a-Hf0.86Sr0.14O1.57N0.19
functional: ML-r2SCAN+rVV10
remark: a learned potential made the glass
mass density: 8.81 g/cm3

amorphous Zr58Hf27La15 oxynitride with 5% N
functional: ML-r2SCAN+rVV10
remark: a learned potential made the glass
mass density: 6.68 g/cm3

Fe59Ta23Cr18 metallic glass (at.%)
functional: ML-r²SCAN
remark: a learned potential made the glass
mass density: 10.41 g/cm3

a-Al2O3–La2O3 (52 mol% Al2O3, 48 mol% La2O3)
functional: ML-r2SCAN+rVV10
remark: a learned potential made the glass
mass density: 4.90 g/cm3

a-Si0.89Mg0.11O1.72N0.11
functional: ML-r2SCAN+rVV10
remark: a learned potential made the glass
mass density: 2.36 g/cm3

a-(Nb2O5)0.363(TiO2)0.326(La2O3)0.119(ZrO2)0.193
functional: ML-r2SCAN+rVV10
remark: a learned potential made the glass
mass density: 4.89 g/cm3

a-(HfO2)0.44(ZrO2)0.37(MgO)0.19
functional: ML-r2SCAN+rVV10
remark: a learned potential made the glass
mass density: 7.08 g/cm3

amorphous Hf65Ti15Ta11Co9 oxide
functional: ML-r2SCAN+rVV10
remark: a learned potential made the glass
mass density: 8.33 g/cm3

amorphous Sb37Ge2S49Se12
functional: ML-r2SCAN+rVV10
remark: a learned potential made the glass
mass density: 4.22 g/cm3

a-Ge23As8Te38Se31 (at.%)
functional: ML-r2SCAN+rVV10
remark: a learned potential made the glass
mass density: 4.88 g/cm3

a-(SiO2)0.773(Li2O)0.227
functional: ML-r2SCAN+rVV10
remark: a learned potential made the glass
mass density: 2.33 g/cm3

amorphous Sb49S36Se15
functional: ML-r2SCAN+rVV10
remark: a learned potential made the glass
mass density: 4.73 g/cm3

amorphous Ge38Se48Ca14
functional: ML-r2SCAN+rVV10
remark: a learned potential made the glass
mass density: 4.46 g/cm3

a-Te80Ag10Sb10
functional: ML-r2SCAN+rVV10
remark: a learned potential made the glass
mass density: 6.18 g/cm3

a-ZrO2–TiO2 (59 mol% ZrO2, 41 mol% TiO2)
functional: ML-r2SCAN+rVV10
remark: a learned potential made the glass
mass density: 4.91 g/cm3

amorphous Ge38As14S38Se10
functional: ML-r2SCAN+rVV10
remark: a learned potential made the glass
mass density: 3.81 g/cm3